Estimates for ideal, clean interfaces

Formula  Theory  Remark  Result
tetragonal Y2BiO2(001) on cubic ScSe(100)  estimated r²SCAN+rVV10  -  work per unit area to separate the interface into two free surfaces 1.36 J m⁻²
cubic Tl2PtCl6(110) on trigonal SiO2(01-11)  estimated r²SCAN+rVV10  -  work per unit area to separate the interface into two free surfaces 0.35 J m⁻²
trigonal Nd2O2Se(01-11) on tetragonal Pb2ZrTiO6(110) [perovskite (100)]  estimated r²SCAN+rVV10  -  work per unit area to separate the interface into two free surfaces 1.5 J m⁻²
D0a TaNi3(001) on fcc Ac(100)  estimated r²SCAN+rVV10  -  work per unit area to separate the interface into two free surfaces 3.26 J m⁻²
tetragonal NbPd3(001) on bcc Nb(110)  estimated r²SCAN+rVV10  -  work per unit area to separate the interface into two free surfaces 5.05 J m⁻²
fcc Pt(100) on hexagonal Cr2AlC(0001)  estimated r²SCAN+rVV10  -  work per unit area to separate the interface into two free surfaces 5.89 J m⁻²
Pnma HfSi(110) on Fm-3m Pt(110)  estimated r²SCAN+rVV10  -  work per unit area to separate the interface into two free surfaces 5.18 J m⁻²
tetragonal La2O2Te(102) on tetragonal LiOH(001)  estimated r²SCAN+rVV10  -  work per unit area to separate the interface into two free surfaces 0.51 J m⁻²
hexagonal Be(0001) on SiO2(101) (I-42d)  estimated r²SCAN+rVV10  this method failed a lab check: work of separation  work per unit area to separate the interface into two free surfaces 2.05 J m⁻²
Cmcm YGe(111) on P63/mmc Tc(10-10)  estimated r²SCAN+rVV10  -  work per unit area to separate the interface into two free surfaces 3.21 J m⁻²
rhombohedral InF3(01-12) on perovskite LaRhO3(001)  estimated r²SCAN+rVV10  -  work per unit area to separate the interface into two free surfaces 1.78 J m⁻²
Pm-3m YbPd(110) on C2/c SrGa4O7(001)  estimated r²SCAN+rVV10  this method failed a lab check: work of separation  work per unit area to separate the interface into two free surfaces 2.26 J m⁻²
hexagonal Zr3Al3C5(0001) on bcc Na(110)  estimated r²SCAN+rVV10  -  work per unit area to separate the interface into two free surfaces 1.43 J m⁻²
Pa-3 CuS2(110) on Pm-3m Ni3Si(110)  estimated r²SCAN+rVV10  -  work per unit area to separate the interface into two free surfaces 3.23 J m⁻²
cubic YMg(111) on fluorite-type NiSi2(110)  estimated r²SCAN+rVV10  -  work per unit area to separate the interface into two free surfaces 2.42 J m⁻²
orthorhombic Cs2S3(110) on trigonal Se(10-10)  estimated r²SCAN+rVV10  -  work per unit area to separate the interface into two free surfaces 0.26 J m⁻²
cubic SrTl(111) on tetragonal Ta4N5(001)  estimated r²SCAN+rVV10  -  work per unit area to separate the interface into two free surfaces 1.48 J m⁻²
La(001)/Y-ended YB2(0001) (aluminium diboride type)  estimated r²SCAN+rVV10  this method has passed no lab check, and failed one on pairs that react  reversible work per unit area to separate the interface into two free surfaces 1.6 J m⁻²
cubic LaPb3(111) on tetragonal YB4(100)  estimated r²SCAN+rVV10  -  work per unit area to separate the interface into two free surfaces 1.65 J m⁻²
Pnma LaAsTe(001) on P-3m1 CaMg2As2(10-11)  estimated r²SCAN+rVV10  -  work per unit area to separate the interface into two free surfaces 0.8 J m⁻²
P213 PdGa(100) on P63/mmc BaAgSb(10-10)  estimated r²SCAN+rVV10  this method failed a lab check: work of separation  work per unit area to separate the interface into two free surfaces 1.2 J m⁻²
tetragonal WSi2(001) on HfO2(010) (Pbca)  estimated r²SCAN+rVV10  this method failed a lab check: work of separation  work per unit area to separate the interface into two free surfaces 2.11 J m⁻²
F-43m YPtSb(110) on R-3m KLaTe2(10-14)  estimated r²SCAN+rVV10  -  work per unit area to separate the interface into two free surfaces 0.77 J m⁻²
cubic Fe4N(100) on cubic CsH(110)  estimated r²SCAN+rVV10  this method failed a lab check: work of separation  work per unit area to separate the interface into two free surfaces 0.64 J m⁻²
cubic NbO(100) on cubic PdCu3(100)  estimated r²SCAN+rVV10  -  work per unit area to separate the interface into two free surfaces 3.51 J m⁻²
tetragonal TiAl(101) on CsCl-type TbZn(111)  estimated r²SCAN+rVV10  -  work per unit area to separate the interface into two free surfaces 2.71 J m⁻²
trigonal GeO2(10-11) on rhombohedral RbTmO2(10-14)  estimated r²SCAN+rVV10  -  work per unit area to separate the interface into two free surfaces 1.3 J m⁻²
Cu3Au-type PaIr3(100) on cubic CoSi2(110)  estimated r²SCAN+rVV10  -  work per unit area to separate the interface into two free surfaces 4.7 J m⁻²
fcc Au(110) on rocksaline MgMoN2(0001)  estimated r²SCAN+rVV10  this method failed a lab check: work of separation  work per unit area to separate the interface into two free surfaces 2.37 J m⁻²
TiAl(101) on Ta2Si(112) (CuAl2 structure)  estimated r²SCAN+rVV10  this method has passed no lab check, and failed one on pairs that react  reversible work per unit area to separate the interface into two free surfaces 3.69 J m⁻²
orthorhombic Sb2S3(100) on CsCl-type TlCl(110)  estimated r²SCAN+rVV10  -  work per unit area to separate the interface into two free surfaces 0.33 J m⁻²
B2 TbMg(111) on cubic YNiBi(110)  estimated r²SCAN+rVV10  this method failed a lab check: work of separation  work per unit area to separate the interface into two free surfaces 2.07 J m⁻²